Output of a DFT surrogate for real and hypothetical materials (not first-principles results):

Sc₆Zr₂BN₆ [Fm3̄m, cubic] was studied in ML-r2SCAN meta-GGA, where its volume equals 12.5 Å³/atom.
LiNaSc₂S₄ [Cmcm, orthorhombic] was studied in ML-r2SCAN meta-GGA, where its volume equals 19.4 Å³/atom.
Within ML-GGA-PBEsol, Th₃Cd₂Tc₂RuC₂ [P3m1, trigonal] is found to have a volume of 18.8 Å³/atom.
Within ML-r2SCAN+rVV10, Ni5Te3S2 [P4/nmm] is found to have a volume of 18.6 Å³/atom.
BaLa₂MgS₅ [Pnma, orthorhombic] was studied in ML-r2SCAN+rVV10, where its volume equals 24.8 Å³/atom.
Within ML-r2SCAN+U+rVV10, Nb₂OF₈ [C2/c, monoclinic] is found to have a volume of 13.9 Å³/atom.
Within ML-r2SCAN meta-GGA, SrCaAs₂Br₂O₄ [P3, trigonal] is found to have a volume of 21.5 Å³/atom.
NiCr₃O₆ [Pa3̄, cubic] was studied in ML-r2SCAN+U, where its volume equals 9.57 Å³/atom.